Estimates for ideal, clean interfaces

When tetragonal ZrO2(100) on a BaCeO3(001) substrate is calculated with ML-estimated r²SCAN+rVV10, the work of separation is 2.23 J m⁻².
We ran ML-estimated r²SCAN+rVV10 on I4/mmm Ca2ZnN2(001) on I4/mmm K2MgH4(001) and found that its work of separation is 0.33 J m⁻².
When LiTl(110) on a NbIr(110) substrate is calculated with ML-estimated r²SCAN+rVV10, the work of separation is 2.41 J m⁻².
We ran ML-estimated r²SCAN+rVV10 on LaRh(010) on an YCu5(10-10) substrate and found that its work of separation is 1.97 J m⁻².
We ran ML-estimated r²SCAN+rVV10 on Ru(0001) on NaTaO3(120) (orthorhombic perovskite structure) (remark: this method failed a lab check: a work of adhesion's change between two substrates) and found that its work of separation is 1.16 J m⁻².
We ran ML-estimated r²SCAN+rVV10 on Fm-3m NaCl(100) on P4/nmm LaCuOS(101) and found that its work of separation is 0.51 J m⁻².
We ran ML-estimated r²SCAN+rVV10 on CuZn(110) on top of OsO2(110) (remark: this method has passed no lab check, and failed one on pairs that react) and found that its work of separation is 1.95 J m⁻².
When ScAl3(110) on a CrCl3(0001) substrate is calculated with ML-estimated r²SCAN+rVV10 (remark: this method failed a lab check: work of separation), the work of separation is 0.4 J m⁻².